Estimates from a network trained on simulations for materials that may not exist

ML-DFT-r2SCAN predicts that orthorhombic Mn5CaN4 in Pmmn has a hole effective mass along [001] of 4 m₀.